Formula	Theory	Remark	W_sep [J/m²]
RuAl (110) bonded to PtSi (011)	ML-r2SCAN+rVV10	this method failed a lab check	3.26
Fe (110) bonded to LaInO3 (010)	ML-r2SCAN+rVV10	this method failed a lab check	2.78
Mg (0001) bonded to Ta2O5 (110)	ML-r2SCAN+rVV10	this method failed a lab check	1.05
Ni (001) bonded to NiGe (111)	ML-r2SCAN+rVV10	this method failed a lab check	3.61
Sn(100) on PdCoO2(01−11) (delafossite structure)	ML-r2SCAN+rVV10	this method failed a lab check	1.70
Pt3Sn (111) bonded to Sb2O3 (100)	ML-r2SCAN+rVV10	this method failed a lab check	0.61
Li (110) bonded to KTaO3 (110)	ML-r2SCAN+rVV10	this method failed a lab check	1.50
CuAu(101) on NaTaO3(010) (orthorhombic perovskite structure)	ML-r2SCAN+rVV10	this method failed a lab check	0.59
Au (001) bonded to SnO (001)	ML-r2SCAN+rVV10	this method failed a lab check	1.24
Nb (110) bonded to HfC (110)	ML-r2SCAN+rVV10	this method failed a lab check	4.95
CuZn(110) on SrF2(111) (fluorite structure)	ML-r2SCAN+rVV10	this method failed a lab check	0.40
TiN (001) bonded to SrMoO3 (110)	ML-r2SCAN+rVV10	this method failed a lab check	1.71
Ce(001) on TiO2(101) (anatase structure)	ML-r2SCAN+rVV10	this method failed a lab check	2.06
Ni (111) bonded to 4H-type SiC (11−20)	ML-r2SCAN+rVV10	this method failed a lab check	3.38
Pt (001) bonded to HfSi (210)	ML-r2SCAN+rVV10	this method failed a lab check	4.98
Os(0001) on TiC(110) (rock salt structure)	ML-r2SCAN+rVV10	this method failed a lab check	5.47